Estimates for ideal, clean interfaces

compound & functional & remark & work of separation W_sep [J/m^2] \\
\hline
P-43m Cu3TaSe4 (110) covered by F-43m CdTe (110) & surrogate r2SCAN+rVV10 & - & 0.53 \\
Sr (001) on NaF (110) & surrogate r2SCAN+rVV10 & this method failed a lab check: a work of adhesion's change between two substrates & 0.81 \\
I4/mcm SrS2 (100) covered by Im-3m Mo (111) & surrogate r2SCAN+rVV10 & this method failed a lab check: work of separation & 2.93 \\
P4_2/mnm TaO2 (100) covered by Pm-3m ThRh3 (111) & surrogate r2SCAN+rVV10 & - & 2.4 \\
P4_2/mnm GeO2 (110) covered by Fm-3m CoO (100) & surrogate r2SCAN+rVV10 & - & 1.04 \\
R-3m Sr2NI (0001) covered by Pnma PdGe (011) & surrogate r2SCAN+rVV10 & this method failed a lab check: work of separation & 0.31 \\
Pm-3n Nb3Au (111) covered by Im-3m Nb (111) & surrogate r2SCAN+rVV10 & - & 4.18 \\
F-43m NiMnSb (111) covered by Fd-3m HfW2 (111) & surrogate r2SCAN+rVV10 & - & 4.22 \\
Pm-3n Mo3Si(100) on Im-3m V(110) & surrogate r2SCAN+rVV10 & - & 5.21 \\
Fm-3m PbS (110) covered by Fm-3m SnF3 (110) & surrogate r2SCAN+rVV10 & - & 0.48 \\
I-42m Cu2CdGeTe4(001) on Pm-3m CsPbCl3(100) & surrogate r2SCAN+rVV10 & - & 0.34 \\
P6_3/m Nb3Se4 (10-10) covered by Pmmn CuTe (001) & surrogate r2SCAN+rVV10 & - & 0.85 \\
Fd-3m SrPd2(100) on P-4m2 InGaSb2(001) [zincblende (100)] & surrogate r2SCAN+rVV10 & this method failed a lab check: work of separation & 1.88 \\
P6/mmm HfB2 (0001) covered by P4/mmm Sr2Nb5O9 (001) & surrogate r2SCAN+rVV10 & - & 2.34 \\
P63/mmc Ti2GaN(0001) on C2/m Ni3Sn4(100) & surrogate r2SCAN+rVV10 & - & 3.92 \\
Fm-3m Cs2GeF6 (111) covered by Pn-3m Cu2O (111) & surrogate r2SCAN+rVV10 & - & 0.33 \\